The numbers that follow are not calculations or measurements: all are machine-learned estimates of what the specified method would give. Some random noise has been added.

The ML-estimated r2SCAN prediction for the work of separation of the Be(0001)/YB2(10-11) (aluminium diboride structure) stack with 12.7 atoms/nm² of Ti between the layers (remark: not checked against measurements) is 3.5 J/m2.
Next is the In(101)/HfO2(100) (polar orthorhombic hafnia structure) boundary decorated with 7.9 atoms/nm² of P (remark: this method failed a lab check: a work of adhesion's change between two substrates), where ML-estimated r2SCAN+rVV10 puts the interfacial work of separation (both surfaces relaxed, impurity retained by the one that binds it more strongly) at 0.5 J/m2.
Checked the ML-estimated r2SCAN+rVV10 relaxed separation work (lower of the values for leaving the impurity on the film or on the substrate) for Ag(111) bonded to RuO2(101) (rutile structure) with H at 3.1 atoms per nm² in between (remark: this method has passed no lab check, and failed one on pairs that react) and got about 1.31 J/m².
According to ML-estimated r2SCAN, the relaxed work of separation (impurity left on the energetically preferred surface) for a layer of Cr(110) on a substrate of La2O3(0001) (A-type sesquioxide structure) with Si at 0.17 monolayer coverage sandwiched between them (remark: not checked against measurements) equals 1.3 J/m2.
The work of separation for an overlayer of In(101) on aluminium diboride-type MgB2(10-11) with 1.0e15 atoms/cm² of F at the buried interface (remark: not checked against measurements), according to ML-estimated r2SCAN, is about 0.0 J/m2.
Density functional theory with ML-estimated r2SCAN puts the work of adhesion (energy per area to part the interface into relaxed surfaces, leaving the impurity where the energy is lower) for the Ag(001)/WSi2(001) (molybdenum disilicide structure) boundary decorated with N at a dose of 1.3e15 cm^-2 (remark: not checked against measurements) at 1.0 J/m2.
Density functional theory with ML-estimated r2SCAN+rVV10 puts the relaxed film-substrate work of separation for a layer of Au(001) on a substrate of rock salt-type NaCl(001) with 7.7e14 Cl atoms per square centimetre sandwiched between them (remark: this method failed a lab check: a work of adhesion's change between two substrates) at 0.4 J/m2.
For the work of separation (relaxed separated slabs minus the joined interface, per unit area, with the impurity on its preferred side) of CuAu(101) on Ru-ended RuSi(111) (caesium chloride structure) with a sheet density of 5.9e14 H atoms per cm² between them (remark: this method has passed no lab check, and failed one on pairs that react), ML-estimated r2SCAN+rVV10 yields 2.4 J/m².
The table lists the ML-estimated r2SCAN separation energy per unit area (after relaxation, impurity kept on the side that minimizes the energy) for Ni(111) in contact with α-silicon nitride-type Si3N4(0001) across an interface containing H at 0.78 monolayer coverage (remark: not checked against measurements) as about 1.29 J/m2.
Note that the ML-estimated r2SCAN+rVV10 interfacial work of separation (both surfaces relaxed, impurity retained by the one that binds it more strongly) for MnP-type PtSi(011) covered first with 3.4 C atoms per square nanometre and then with TiN(001) (remark: this method has passed no lab check, and failed one on pairs that react) is 1.66 J/m2.
What does ML-estimated r2SCAN give for the relaxed work of adhesion of the Ta(110)/M′-fergusonite-type YTaO4(010) interface with an amount of F equivalent to 3/4 ML (remark: not checked against measurements)? 0.2 J/m2.
What does ML-estimated r2SCAN give for the relaxed work of separation (cost per unit area of detaching the film, with the impurity on the more favourable face) of the Bi(0001)/W-ended tungsten carbide-type WC(0001) interface after the addition of 5.1 atoms/nm² of F (remark: not checked against measurements)? 0.3 J/m2.
For the relaxed work of adhesion for W(110) deposited over C at a dose of 9.5e14 cm^-2 on tungsten carbide-type TaN(10-10) (remark: not checked against measurements), the ML-estimated r2SCAN value is about 1.00 J/m2.
ML-estimated r2SCAN+rVV10 | Al-ended 211 MAX-type Ti2AlC(0001) coated with Pb(111), with 8.3 N atoms per square nanometre at the boundary (remark: this method has passed no lab check, and failed one on pairs that react) | relaxed work of separation (impurity left on the energetically preferred surface) | about 0.50 J/m2
The relaxed separation work (lower of the values for leaving the impurity on the film or on the substrate) that ML-estimated r2SCAN assigns to the Ba(110)/Ni2Si(100) (Co2Si structure) boundary decorated with Cl at a coverage of 1.33 ML (remark: not checked against measurements) is about 1.5 J/m².
Question: For Sr(001) bonded to YSi(010) (CrB structure) with 7.1e14 atoms/cm² of Cl in between (remark: not checked against measurements), what is the relaxed work of separation in ML-estimated r2SCAN? Answer: 0.5 J/m².
Next is the TiN(001)/Ti-ended Ti3SiC2(0001) (312 MAX structure) interface after the addition of C at 1/4 monolayer coverage (remark: not checked against measurements), where ML-estimated r2SCAN puts the relaxed interfacial work of separation at 1.7 J/m².
ML-estimated r2SCAN puts the relaxed separation work (lower of the values for leaving the impurity on the film or on the substrate) for the Ta(110)/BeO(11-20) (wurtzite structure) interface with S impurities at 1.1e15 cm⁻² (remark: not checked against measurements) at 0.0 J/m2.
